According to ML-HSE06, Ag24(NO4)(SbO4)7 (I23) has a predicted band-gap energy of 0.95 eV.